Neural-network predictions for possibly hypothetical materials (not calculations)

Calculations on Y3Zr2Ga2RhO13 (space group P3m1, No. 156) with ML-r2SCAN, quasi-harmonic to first order yield a direction-averaged linear expansion coefficient α_L(300 K) computed with the r2SCAN functional of 6.7 ppm/K.
With ML-DFT (r2SCAN), we obtain for BaBi2P2 (space group P3m1) an average linear thermal expansion coefficient at room temperature of 14.1 ppm/K.